an ML model of a learned potential gives amorphous Mg53As47 oxide a volumetric mass density of 3.50 g cm⁻³.

an ML model of a learned potential gives Mg0.63Si0.37O0.685N0.457 glass a volumetric mass density of 2.86 g cm⁻³.

an ML model of a learned potential predicts that Sb55Se45 glass has a volumetric mass density of 5.54 g cm⁻³.

an ML model of a learned potential gives Sb19Te65Se16 glass a volumetric mass density of 5.79 g cm⁻³.